Surrogate-model predictions

Task: estimate the ML-r2SCAN+rVV10 result for Co₂MnAl(110) [Fm-3m] on Cu₂GeSe₃(010) [Cc] (remark: this method failed a lab check: work of separation).
Answer: work of separation 2.07 J/m²

Task: estimate the ML-r2SCAN+rVV10 result for LaCuOS(001) [P4/nmm] on ScF₃(100) [Pm-3m].
Answer: work of separation 0.4 J/m²